Machine-learning estimates, not calculations

Formula & Method & Work per unit area to separate the interface into two free surfaces [J m-2] \\
\hline
Pm-3m ZrRu(110) on Pbcn W2C(010) & ML-r2SCAN+rVV10 & 4.6 \\